crystal  symmetry  method  predicted band-gap energy [eV]
CaPt4Sn2  P42/mnm  ML-r²SCAN  0.0